Estimates for ideal, clean interfaces

Within estimated r2SCAN+rVV10, the tetragonal Tb2O2Te(101)/rhombohedral CaUO4(01-12) interface is found to have a work of separation of 1.24 J/m².

Within estimated r2SCAN+rVV10, Fm-3m YH2(111) on Fm-3m Rb2O(111) (remark: this method failed a lab check: work of separation) is found to have a work of separation of 0.26 J/m².

the orthorhombic NiSi(001)/orthorhombic NiGe(101) interface was studied in estimated r2SCAN+rVV10, where its work of separation equals 3.17 J/m².

Co(0001)/cubic perovskite-structured SrVO3(110) was studied in estimated r2SCAN+rVV10 (remark: this method has passed no lab check, and failed one on pairs that react), where its work of separation equals 1.53 J/m².

the hexagonal PtSb(10-10)/cubic HfN(100) interface was studied in estimated r2SCAN+rVV10, where its work of separation equals 1.59 J/m².

R-3m Sb(0001) on I4/mcm Ir3Si(001) was studied in estimated r2SCAN+rVV10, where its work of separation equals 2.5 J/m².

the cubic ScSe(100)/tetragonal Ir3Si(101) interface was studied in estimated r2SCAN+rVV10, where its work of separation equals 2.86 J/m².

Within estimated r2SCAN+rVV10, the cubic Ti2C(100)/fcc Pd(110) interface is found to have a work of separation of 3.99 J/m².

Within estimated r2SCAN+rVV10, I41/amd Mo2N(001) on I4/m Ba2CaWO6(001) (remark: this method failed a lab check: work of separation) is found to have a work of separation of 2.84 J/m².

Within estimated r2SCAN+rVV10, Cmcm CaTi2O4(001) on P-3m1 TiS2(0001) (remark: this method failed a lab check: work of separation) is found to have a work of separation of 1.87 J/m².

Ce(001) on TaN-ended TaN(11−21) (ε-TaN structure) was studied in estimated r2SCAN+rVV10 (remark: this method has passed no lab check, and failed one on pairs that react), where its work of separation equals 3.24 J/m².

the cubic TiRu(111)/cubic TaC(100) interface was studied in estimated r2SCAN+rVV10, where its work of separation equals 3.41 J/m².

the hexagonal Pd2Ge(11-21)/fcc Au(111) interface was studied in estimated r2SCAN+rVV10, where its work of separation equals 2.38 J/m².

P213 FeSi(100) on Fm-3m NaF(100) was studied in estimated r2SCAN+rVV10, where its work of separation equals 0.72 J/m².

Within estimated r2SCAN+rVV10, R-3 Pd20Te7(11-20) on P63/mmc TlInS2(0001) (remark: this method failed a lab check: work of separation) is found to have a work of separation of 0.94 J/m².

Within estimated r2SCAN+rVV10, the trigonal MgCl2(0001)/tetragonal CuInS2(101) interface is found to have a work of separation of 0.16 J/m².

Within estimated r2SCAN+rVV10, the cubic ZrIr3(100)/tetragonal BaCu2O2(001) interface (remark: this method failed a lab check: work of separation) is found to have a work of separation of 2.74 J/m².

Within estimated r2SCAN+rVV10, the scheelite-type SrZnF4(101)/trigonal MgAl2C2(10-11) interface is found to have a work of separation of 1.72 J/m².

the tetragonal Hf3Si2(100)/η′-Cu6Sn5(001) interface was studied in estimated r2SCAN+rVV10, where its work of separation equals 3.25 J/m².

Within estimated r2SCAN+rVV10, the hexagonal AuSn(0001)/C15 ScNi2(111) interface is found to have a work of separation of 3.08 J/m².

Fm-3m HfN(100) on P6/mmm BaAg5(10-10) was studied in estimated r2SCAN+rVV10, where its work of separation equals 1.7 J/m².

Within estimated r2SCAN+rVV10, the hexagonal Sc5Si3(10-10)/cubic MgAl2O4(110) interface (remark: this method failed a lab check: work of separation) is found to have a work of separation of 2.51 J/m².

the tetragonal TiAlN2(110) [rock salt (100)]/rhombohedral Ni3Se2(01-12) interface was studied in estimated r2SCAN+rVV10, where its work of separation equals 0.85 J/m².

Within estimated r2SCAN+rVV10, the tetragonal NbAs(001)/cubic BaSe(100) interface (remark: this method failed a lab check: work of separation) is found to have a work of separation of 1.27 J/m².

Within estimated r2SCAN+rVV10, C2/m BaBiO3(111) on Pbca HfO2(010) is found to have a work of separation of 1.85 J/m².

Within estimated r2SCAN+rVV10, the cubic Fe(111)/orthorhombic FeSe2(010) interface (remark: this method failed a lab check: work of separation) is found to have a work of separation of 2.26 J/m².

Fm-3m ScAs(100) on Imma Zn2SnO4(001) [spinel (100)] was studied in estimated r2SCAN+rVV10 (remark: this method failed a lab check: work of separation), where its work of separation equals 1.48 J/m².

the cubic PbS(111)/rhombohedral RbPrSe2(0001) interface was studied in estimated r2SCAN+rVV10, where its work of separation equals 0.86 J/m².

Within estimated r2SCAN+rVV10, Cd(0001) on Ni2B(112) (CuAl2 structure) (remark: this method has passed no lab check, and failed one on pairs that react) is found to have a work of separation of 2.47 J/m².

the orthorhombic Cu3Sn(100)/β-Ta2N(11-2-1) interface was studied in estimated r2SCAN+rVV10, where its work of separation equals 2.83 J/m².

the tetragonal CuAu(101)/hexagonal Ru2B3(10-12) interface was studied in estimated r2SCAN+rVV10, where its work of separation equals 3.32 J/m².

Within estimated r2SCAN+rVV10, the TiO2(110) [P42/mnm]/rhombohedral RbTmO2(0001) interface is found to have a work of separation of 0.52 J/m².